Formula	Space group	System	Functional	Remark	Result
Cd6GaSb4I3	I-4m2	-	ML-G0W0 with spin-orbit coupling	-	predicted bandgap 1.04 eV
In0.3125Al0.6875P/In0.25Al0.75As0.125P0.875 on In0.275Al0.725As(001)	-	-	ML-HSE06+SOC	this method failed a lab check	conduction band offset of In0.25Al0.75As0.125P0.875 with respect to In0.3125Al0.6875P -0.01 eV
Ti2Ta2O9	I41/amd	-	ML-HSE06	-	predicted bandgap 3.49 eV
C2/c LaNbO4(110) on Fd-3m Al(111), fit 2	-	-	ML-r2SCAN+rVV10 with HSE06 band edges	-	valence band offset of LaNbO4 with respect to Al -3.08 eV
FeGe on top of CdZnTe2(001)	-	-	ML-r2SCAN with HSE06 band edges	this method failed a lab check	n-type Schottky barrier 0.69 eV
Sr2Cl3F13	P-1	-	ML-PBE0	-	static dielectric constant ε0 7.0
Tb2ScTi6W9C18	R3m	-	ML-PBEsol	-	B0 299 GPa
ordered BeTe0.25S0.75	P-43m	tellurium-on-beryllium antisite defect	ML-HSE06	further charges may be stable	acceptor ionization energy (0/-) 2.29 eV